Q: What does ML-r²SCAN give for O18Se2Tl6W (Cmm2, no. 35) (300 K)?
A: The isotopically pure κ_ph is 1.85 W/(m·K).